| compound | method | remark | estimated Tauc gap [eV] |
|---|---|---|---|
| amorphous Mg62Ba28Nb10 oxide | ML-r2SCAN with HSE06's shift | a learned potential made the glass; this method failed a lab check | 4.48 |
| amorphous Sb24Se42S34 | ML-r2SCAN with HSE06's shift | a learned potential made the glass; this method failed a lab check | 1.37 |
| a-TiO₂-B₂O₃-Nb₂O₅ (molar ratio 78.8:14.5:6.7) | ML-r2SCAN with HSE06's shift | a learned potential made the glass; this method failed a lab check | 4.09 |
| a-Ga₂O₃-La₂O₃ (molar ratio 79:21) | ML-r2SCAN with HSE06's shift | a learned potential made the glass; this method failed a lab check | 4.10 |
| a-Se₉₁Te₉ | ML-r2SCAN with HSE06's shift | a learned potential made the glass; this method failed a lab check | 1.27 |
| amorphous Ti69Mg31 oxide | ML-r2SCAN with HSE06's shift | a learned potential made the glass; this method failed a lab check | 4.18 |
| a-HfO₂-Al₂O₃-SiO₂ (molar ratio 70.6:17.6:11.8) | ML-r2SCAN with HSE06's shift | a learned potential made the glass; this method failed a lab check | 5.71 |
| a-B₂O₃-TiO₂ (molar ratio 72.4:27.6) | ML-r2SCAN with HSE06's shift | a learned potential made the glass; this method failed a lab check | 4.93 |